Surrogate-model predictions for possibly hypothetical materials (not calculations).

ML-r2SCAN with HSE06's shift run on amorphous Hf91Mg5Al4 oxide (remark: a learned potential made the glass; this method failed a lab check) finished: predicted Tauc band gap = 5.51 eV
ML-r2SCAN run on MgCuP [Pnma], (001) surface finished: E_surf = 1.02 J m-2
ML-r2SCAN run on tetragonal ReMn2B4 [P4/mmm], neutral Mn vacancy (V_{Mn}), Mn-rich chemical potentials finished: formation energy = 2.00 eV
ML-r2SCAN run on Pt3Zn on amorphous HfO2 (remark: a learned potential made the glass) finished: unrelaxed work of separation = 1.58 J m-2
ML-r2SCAN run on amorphous Ta68Y9Co18B5 (remark: a learned potential made the glass) finished: mass per unit volume = 13.70 g cm⁻³
ML-r2SCAN+rVV10 run on tetragonal Ca4Bi2O (001) [I4/mmm], from the bulk band edges finished: valence band maximum below the vacuum level = 3.90 eV
ML-r2SCAN run on Ta4AlC3 MAX phase (10-10) finished: electron work function = 3.81 eV
an ML model of a dielectric-dependent hybrid + spin-orbit coupling run on β-Al1.25In0.25Ga0.5O3/β-AlIn0.25Ga0.75O3 on β-Al0.25Ga1.75O3(001) (remark: this method failed a lab check) finished: conduction band step from β-Al1.25In0.25Ga0.5O3 to β-AlIn0.25Ga0.75O3 = -0.13 eV
ML-BEEF-vdW, on RPBE's structures run on rhombohedral Rh4Al3P (10-11) [R3] finished: adsorption energy ΔE_ads of HCOO calculated with the BEEF-vdW functional = -1.88 eV
ML-r2SCAN+rVV10 run on monoclinic C8H12N2O3 [C2/m] finished: shear modulus of elasticity = 6.5 GPa
ML-r2SCAN with HSE06 band edges run on Ti2Ga/ZnO (0001) Schottky junction (remark: this method failed a lab check) finished: electron barrier height = -0.71 eV
ML-r2SCAN+rVV10 with HSE06 band edges run on C11b TaNi2 (001)/InSe (0001) (P6_3/mmc) (remark: this method failed a lab check) finished: electron barrier height = 0.37 eV
ML-r2SCAN run on orthorhombic ScTa2N (131) [C222_1] finished: E_surf = 2.32 J m-2
ML-r2SCAN run on glassy Si0.86La0.14O1.5N0.29 (remark: a learned potential made the glass) finished: static relative permittivity εr = 7.09
ML-r2SCAN run on BaRu on amorphous SiO2 (remark: a learned potential made the glass) finished: unrelaxed work of separation = 2.04 J m-2
ML-r2SCAN+rVV10 with HSE06 band edges run on Fdd2 PdF4(110) on Fm-3m BaF2(111) finished: valence band step from BaF2 to PdF4 = -0.15 eV
ML-r2SCAN+rVV10 run on amorphous Fe73Y27 oxynitride with 18% N (remark: a learned potential made the glass) finished: formation energy per atom (E_form) = -2.23 eV/atom
ML-r2SCAN+rVV10 run on amorphous Zn81Mg10Cu9 oxide (remark: a learned potential made the glass) finished: mass per unit volume = 5.25 g cm⁻³
an ML model of the study of a defect (r2SCAN, against HSE06's band edges) run on orthorhombic Ba2Nb2O7 [Cmcm], interstitial Mg (Mg_{i}) (remark: further charges may be stable) finished: ΔHf of the defect at EF = E_VBM + Eg/2 in its most favorable growth limit = -2.27 eV
an ML model of the study of a defect (r2SCAN, against HSE06's band edges, with one trapped carrier's self-interaction removed) run on CaLaHgAuO4 [P2/m], Tl on Ca's site (remark: further charges may be stable) finished: ΔHf of the defect at EF = E_VBM + Eg/2 in its most favorable growth limit = 0.70 eV
ML-r2SCAN on a learned potential's paths run on FeRh2Pt [Pmm2], Fe migration by the interstitial mechanism, path: the easiest finished: Em = 0.82 eV
ML-r2SCAN+rVV10 run on amorphous Ta82Y9Ti6Si3 oxide (remark: a learned potential made the glass) finished: formation energy per atom (E_form) = -3.11 eV/atom
ML-r2SCAN+rVV10 run on rhombohedral Pb2ZrGeO6 [R3m] finished: E_f = -2.22 eV/atom
ML-r2SCAN run on tetragonal MgCoGe2 [I4/mmm] finished: bare plasma frequency ωpl = 4.78 eV
ML-r2SCAN run on Mn2Rh2H [Cmce], (110) surface finished: electron work function = 4.23 eV
ML-r2SCAN run on glassy Ge12As15Sb22Se51 (at.%) (remark: a learned potential made the glass) finished: static relative permittivity εr = 17.0
ML-r2SCAN run on rhombohedral Ca3Al4O9 [R3m] finished: conduction-band effective mass = 0.48 m_e
ML-r2SCAN run on tetragonal Te2Rh3PtGe4 [P-4m2] finished: predicted band gap = 0.00 eV
ML-r2SCAN+D4 run on Mg2MoO4 [C2/c] finished: r2SCAN-BTE orientationally averaged lattice thermal conductivity at 300 K in the isotopically pure limit = 12.8 W/(m K)
ML-r2SCAN run on Rh2Sn/Si (111) Schottky junction finished: interfacial energy γ = -0.92 J m-2
ML-r2SCAN+rVV10 run on orthorhombic tungsten monoboride (150) [Cmcm] finished: E_surf = 3.01 J m-2
ML-r2SCAN+rVV10 run on triclinic I16H28Cl2Br4PdS2 [P-1] finished: predicted band gap = 0.91 eV